* amorphous Al52Ga27Ag21 oxide: ML-r2SCAN+rVV10 (remark: a learned potential made the glass) Young's modulus of elasticity 113 GPa
* amorphous Si54Zr25Al21 oxynitride with 19% N: ML-r2SCAN+rVV10 (remark: a learned potential made the glass) Young's modulus of elasticity 114 GPa
* amorphous La–Mg–O (38.4 at.% La, 2 at.% Mg and 59.6 at.% O): ML-r2SCAN+rVV10 (remark: a learned potential made the glass) Young's modulus of elasticity 76 GPa
* amorphous AlCN (atomic ratio Al:C:N = 2:95:3, density 2.710 g/cm³): ML-r2SCAN+rVV10 (remark: a learned potential made the glass) Young's modulus of elasticity 455 GPa
* amorphous Mo59Sn41 oxide: ML-r2SCAN+rVV10 (remark: a learned potential made the glass) Young's modulus of elasticity 60 GPa
* amorphous GeSbTe (atomic ratio Ge:Sb:Te = 39:30:31): ML-r2SCAN+rVV10 (remark: a learned potential made the glass) Young's modulus of elasticity 34 GPa
* amorphous Cu3Si: ML-r2SCAN (remark: a learned potential made the glass; the modulus is about 15% above a fully relaxed glass's) Young's modulus of elasticity 105 GPa
* amorphous Al–Si–O–N (24.5 at.% Al, 17.1 at.% Si, 33.3 at.% O and 25.1 at.% N): ML-r2SCAN+rVV10 (remark: a learned potential made the glass) Young's modulus of elasticity 178 GPa
* amorphous GeSbPS (atomic ratio Ge:Sb:P:S = 7:27:7:59): ML-r2SCAN+rVV10 (remark: a learned potential made the glass) Young's modulus of elasticity 18 GPa
* amorphous GaSiTe (atomic ratio Ga:Si:Te = 58:16:26): ML-r2SCAN (remark: a learned potential made the glass; the modulus is about 15% above a fully relaxed glass's) Young's modulus of elasticity 59 GPa
* amorphous La–Al–Zr–O (26.3 at.% La, 9.4 at.% Al, 3.5 at.% Zr and 60.7 at.% O): ML-r2SCAN+rVV10 (remark: a learned potential made the glass) Young's modulus of elasticity 89 GPa
* amorphous ZrCuFeP (atomic ratio Zr:Cu:Fe:P = 22:18:10:50): ML-r2SCAN (remark: a learned potential made the glass; the modulus is about 15% above a fully relaxed glass's) Young's modulus of elasticity 112 GPa
* amorphous Si–Zr–O (23.7 at.% Si, 9.7 at.% Zr and 66.7 at.% O): ML-r2SCAN+rVV10 (remark: a learned potential made the glass) Young's modulus of elasticity 70 GPa
* amorphous Ca–Y–O (33.1 at.% Ca, 13.5 at.% Y and 53.4 at.% O): ML-r2SCAN+rVV10 (remark: a learned potential made the glass) Young's modulus of elasticity 78 GPa
* amorphous Ni63Fe26Sn11: ML-r2SCAN (remark: a learned potential made the glass; the modulus is about 15% above a fully relaxed glass's) Young's modulus of elasticity 115 GPa
* amorphous B63Te27Ca10 oxynitride with 20% N: ML-r2SCAN+rVV10 (remark: a learned potential made the glass) Young's modulus of elasticity 53 GPa